Estimated by a model fitted to DFT

crystal  space group  system  theory  hopping barrier for long-range diffusion [eV]
Al  Fm-3m  nickel migration by the vacancy mechanism, fcc, on Al's site, paired with a vacancy of Al  ML-r2SCAN  0.91